Surrogate-model predictions for possibly hypothetical materials (not first-principles results).

MgGeN2 [P63/mmc], C on N's site by ML-r2SCAN with HSE06 band edges (remark: further charges may be stable) => transition level ε(-/0) measured from the VBM 1.4 eV